Estimated by a model fitted to DFT

formula  case  theory  migration energy [eV]
β-Ga2O3  0 state of Mo on the Ga site paired with a Ga vacancy  surrogate r2SCAN  2.86